Learned estimates of DFT results for known or invented materials (not first-principles results):

formula & theory & free energy of segregation to grain boundaries [eV] \\
\hline
W host with Mg solute at T = 550 K & ML-r2SCAN & -0.78 \\
Al host with In solute at T = 900 K & ML-r2SCAN & -0.49 \\
Cu host with Br solute at T = 850 K & ML-r2SCAN & -1.10 \\
Al host with Pd solute at T = 450 K & ML-r2SCAN & -0.39 \\
Cu host with Au solute at T = 800 K & ML-r2SCAN & -0.32 \\
Sr in Mo at 750 K & ML-r2SCAN & -2.22 \\
Ni host with Ta solute at T = 800 K & ML-r2SCAN & -0.50 \\
Al host with N solute at T = 800 K & ML-r2SCAN & -0.32 \\